Output of a DFT surrogate for known or invented materials.

| Compound | Symmetry | Functional | Remark | Result |
|---|---|---|---|---|
| Y₃SNSe₂ | C2/m, #12 | ML-DFT-r2SCAN | without LO-TO splitting | top zone-centre optical mode 571 cm^-1 |
| Ge₉As₁₁Sb₁₅S₆₅ glass (at.%) | - | ML-DFT-r2SCAN | a learned potential made the glass | static dielectric constant 10.7 |